Surrogate-model predictions

Q: What does estimated HSE06 give for Ca on In's site next to a vacancy of In in c-In2O3?
A: The fixed-charge binding energy (q = +1) is 1.57 eV.

Task: estimate the estimated HSE06 result for P on Ga's site next to interstitial Ga in InGaZnO4 (P2/m) (an ordered alloy).
Answer: binding energy (Fermi level at mid-gap) -1.41 eV

Q: What does estimated HSE06 give for Re_Zr bound to a nearest-neighbour Zr vacancy in charge state -1 in ZrO2 (monoclinic)?
A: The migration barrier is 3.35 eV.

Q: What does ML-predicted HSE06 give for the nearest-neighbour pair of a vacancy left by a missing Ge atom and an interstitial Fe atom in alpha-quartz GeO2 (P3121)?
A: The stabilization energy of the pair in v_Ge(-2) + Fe_i(+1) → v_Ge–Fe_i(-1) is 4.31 eV.

Q: What does surrogate HSE06 give for a Cu_i interstitial beside an extra, interstitial Cu atom in 2H-WSe2 (remark: shallow levels aren't counted)?
A: The position of the +2/+1 level above the VBM is 0.86 eV.

Q: What does surrogate HSE06 give for one Fe atom in an interstitial position as a nearest neighbour of interstitial Cr in diamond cubic Si (Fd-3m)?
A: The reaction energy gain for Cr_i(+1) + Fe_i(+1) → Cr_i–Fe_i(+2) is 0.14 eV.

Task: estimate the ML-estimated HSE06 result for C on La's site next to interstitial Mn in hexagonal La2O3.
Answer: binding energy (positive if they attract) (C_La(-3) + Mn_i(0) → C_La–Mn_i(-3)) 2.72 eV

Task: estimate the ML-estimated HSE06 result for Na replacing a Ga atom next to Zn substituting for Ga in zinc-blende GaAs.
Answer: complex binding energy, Na_Ga(0) + Zn_Ga(-1) + h⁺ → Na_Ga–Zn_Ga(0) 0.3 eV

Q: What does ML-predicted HSE06 give for the nearest-neighbour pair of As substituting for Hf and W substituting for Hf in polar orthorhombic HfO2 (remark: shallow levels aren't counted)?
A: The +2/+1 level, VBM-referenced is 3.2 eV.

Q: What does surrogate HSE06 give for the first-neighbour pair formed by Zr substituting for Si and Br at a site normally held by O in alpha-quartz SiO2 (P3221) (remark: shallow levels aren't counted)?
A: The ε(+1/-1) measured down from the conduction band edge is 2.23 eV.

Q: What does ML-predicted r2SCAN give for mobile interstitial Sn [0] in SiC (3C)?
A: The migration energy is 2.68 eV.

Task: estimate the estimated HSE06 result for substitutional Si on the O sublattice paired with Te at an O site in fluorite CeO2 (remark: shallow levels aren't counted).
Answer: transition level for 0/-2 relative to the VBM 3.09 eV

Q: What does ML-HSE06 give for tellurium in place of one oxygen atom paired with a lithium interstitial in C-type Sc2O3 (remark: shallow levels aren't counted)?
A: The thermodynamic +3/+1 level above the valence band is 1.71 eV.

Q: What does ML-predicted r2SCAN give for interstitial Pd with charge +2 in BeO (wurtzite)?
A: The migration energy is 1.26 eV.

Q: What does ML-estimated HSE06 give for a nearest-neighbor pair of interstitial Ga and Re replacing a Ga atom in wurtzite GaN?
A: The stabilization energy of the pair in Re_Ga(+1) + Ga_i(+3) → Re_Ga–Ga_i(+4) is -0.59 eV.

Q: What does ML-HSE06 give for a complex of the P-on-N substitution and an empty N lattice site at nearest-neighbour separation in beta-Si3N4 (remark: shallow levels aren't counted)?
A: The location of ε(0/-1) above the valence band edge is 2.77 eV.

Q: What does estimated HSE06 give for the nearest-neighbour configuration of the Cl_Te substitutional defect and La at a site normally held by Zn in zinc-blende ZnTe?
A: The binding energy (positive if they attract) (Cl_Te(+1) + La_Zn(+1) → Cl_Te–La_Zn(+2)) is 0.08 eV.

Task: estimate the ML-estimated HSE06 result for the first-neighbour pair formed by a single Li atom replacing Al and a single H interstitial in α-Al2O3 (R-3c).
Answer: binding energy of the -1 complex 1.7 eV

Q: What does estimated HSE06 give for a Fe interstitial paired with an extra, interstitial Li atom in diamond-cubic Ge (Fd-3m) (remark: shallow levels aren't counted)?
A: The position of the +2/+1 level above the VBM is 0.18 eV.

Task: estimate the ML-predicted HSE06 result for the Si_Al substitutional defect and substitutional P on the N site side by side in wurtzite AlN (P63mc).
Answer: energy lowering upon pairing, P_N(0) + Si_Al(-1) → P_N–Si_Al(-1) 1.04 eV

Q: What does ML-estimated HSE06 give for the indium vacancy paired with an extra, interstitial carbon atom in cubic InP (F-43m) (remark: shallow levels aren't counted)?
A: The energy of the +2/+1 transition above the valence band top is 0.11 eV.

Q: What does ML-HSE06 give for the Li_In-Sr_Ga pair in CuAu-I ordered InGaAs2 (an ordered alloy) (remark: shallow levels aren't counted)?
A: The transition level below conduction band (0/-1) is 0.35 eV.

Task: estimate the ML-HSE06 result for a complex of a single Re atom replacing B and the Mg-on-B substitution at nearest-neighbour separation in cubic BAs (F-43m) (remark: shallow levels aren't counted).
Answer: +1/0 level relative to the VBM 0.94 eV

Q: What does ML-predicted HSE06 give for the nearest-neighbour pair of Re at a site normally held by B and N occupying one B site in bulk hexagonal BN (remark: shallow levels aren't counted)?
A: The ε(0/-1) referenced to the valence band edge is 4.44 eV.

Task: estimate the surrogate HSE06 result for Te replacing a P atom paired with an Y_Ga substitution in zinc-blende GaP.
Answer: pair binding energy for a Fermi level at the valence band's top -0.01 eV

Q: What does estimated r2SCAN give for interstitial oxygen diffusion in GaSb (F-43m) (zinc-blende, charge -2)?
A: The activation energy for migration is 1.64 eV.

Q: What does estimated HSE06 give for a complex of a single As atom replacing Zn and the Cl-on-O substitution at nearest-neighbour separation in wurtzite ZnO?
A: The binding energy associated with As_Zn(+3) + Cl_O(+1) → As_Zn–Cl_O(+4) is -1.78 eV.

Task: estimate the ML-estimated r2SCAN result for the S interstitial in the +1 charge state in C (diamond-cubic).
Answer: migration barrier 2.61 eV

Task: estimate the surrogate HSE06 result for the interstitial Si atom with charge 0 in Ga2O3 (β-phase).
Answer: migration barrier 0.51 eV

Q: What does ML-r2SCAN give for mobile interstitial Nb in the +2 charge state in AlAs (F-43m) (zinc-blende)?
A: The migration barrier is 1.95 eV.

Task: estimate the estimated r2SCAN result for As(S) diffusing via V(S) [+1] in zinc-blende ZnS.
Answer: migration energy 1.79 eV

Q: What does surrogate HSE06 give for a Mn atom occupying a Si site beside a Ge_Si substitution in hafnon, HfSiO4 (remark: shallow levels aren't counted)?
A: The (0/-1) level measured from the valence band maximum is 3.05 eV.